Surrogate-model predictions

{"formula": "beta-gallium sesquioxide", "sg": "C2/m", "case": "(Be_Ga + Y_Ga) complex", "xc": "ML-HSE06", "remark": "shallow levels aren't counted", "trap level Et − Ev (0/−) [eV]": 1.24}